1. a-W$_{0.53}$Hf$_{0.47}$O$_{2.53}$: ML-r2SCAN+rVV10 (remark: a learned potential made the glass) density 6.76 g/cm³
2. trigonal Sr$_7$Sb$_4$Te$_{11}$S$_2$ (#164): ML-r2SCAN+rVV10 shear modulus 22.4 GPa
3. KTa$_{0.75}$Sb$_{0.25}$O$_3$/lanthanum scandate, coherently strained to (001)-oriented KTaO$_3$: an ML model of a dielectric-dependent hybrid + SOC (remark: this method failed a lab check) hole barrier from the first layer into the second -0.38 eV
4. orthorhombic Ba(SSiN)$_2$ (#69): ML-DFT (r2SCAN) bulk modulus 66 GPa
5. aluminum phosphate (10$\bar{1}$2) with a platinum(001) overlayer: ML-r2SCAN+rVV10 with HSE06 band edges electron barrier 3.66 eV
6. monoclinic Y$_{24}$Sc$_{16}$C$_{15}$O$_{10}$ (#12), (100)-oriented surface: ML-DFT (r2SCAN) surface energy 1.00 J/m2
7. In$_{0.25}$Ga$_{0.75}$P$_{0.375}$Sb$_{0.625}$/indium phosphide, coherently strained to (001)-oriented InAs: ML-HSE06 + SOC (remark: this method failed a lab check) hole barrier from the first layer into the second 0.68 eV
8. amorphous Tb2Sn2O7 on GaN: ML-r2SCAN with hybrid band edges (remark: a learned potential made the glass; this method failed a lab check; 4f levels left out) electron barrier -0.18 eV
9. tetragonal BaIn$_3$CoRh$_4$Se (#139): ML-DFT (r2SCAN) plasma frequency 2.43 eV
10. amorphous Al49Si45Mo6 oxide: ML-DFT (r2SCAN) (remark: a learned potential made the glass) static dielectric constant 6.02
11. monoclinic SiSbHS$_3$ (#12): ML-DFT (r2SCAN) electron effective mass 0.53 m_e
12. orthorhombic ordered Cd$_{0.5}$Zn$_{0.5}$Se$_{0.5}$S$_{0.5}$ (#29), migration of the zinc interstitial, ion charge: 1, path: the easiest: ML-r2SCAN on a learned potential's paths migration barrier 0.63 eV
13. bismuth oxyiodide monolayer contacted by silver(110): ML-r2SCAN+rVV10 with HSE06 band edges (remark: this method failed a lab check) electron barrier -0.61 eV
14. amorphous Zn$_{0.8}$Zr$_{0.2}$O$_{1.2}$/gallium nitride insulator-semiconductor interface: ML-r2SCAN with hybrid band edges (remark: a learned potential made the glass; this method failed a lab check) electron barrier -0.05 eV
15. orthorhombic NbV$_5$FeGe$_2$ (#62), (210)-oriented surface: ML-DFT (r2SCAN) work function 4.24 eV
16. Ia-3 Mg3P2(110) on F-43m GaP(100), fit 2: ML-r2SCAN+rVV10 with HSE06 band edges valence offset (film less substrate) -0.72 eV
17. orthorhombic PbTeO$_4$ (#57), substitutional antimony impurity at the tellurium site (Sb$_\text{Te}$), in the growth that favours it most: ML-r2SCAN with HSE06 band edges (remark: further charges may be stable) formation energy with Fermi level in mid gap 0.46 eV
18. crystalline HfZrN2 on amorphous SiO2: ML-DFT (r2SCAN) (remark: a learned potential made the glass) unrelaxed work of separation 0.79 J/m²
19. monoclinic Pd$_8$SiBi$_2$ (#12), (131)-oriented surface: ML-DFT (r2SCAN) surface energy 1.03 J/m2
20. F-43m CdSe(110) on Fm-3m Xe(100): ML-r2SCAN+rVV10 with HSE06 band edges valence offset (film less substrate) 2.14 eV
21. BaHgSe2 (Fmm2), K on Ba's site: ML-hybrid DFT (HSE06) (remark: further charges may be stable) transition level above valence band (+1/0) 0.22 eV
22. titanium dioxide (100) (P4$_2$/mnm)/rhombohedral ScAlCO(01$\bar{1}$2) heterojunction: ML-r2SCAN+rVV10 with HSE06 band edges valence offset (film less substrate) -2.98 eV
23. Sr5Sn2P6 (Pbam), P vacancy: ML-hybrid DFT (HSE06) (remark: further charges may be stable) transition level above valence band (+1/0) 0.96 eV
24. a-As$_{0.51}$Te$_{0.49}$: an ML model of a learned potential density 5.33 g/cm³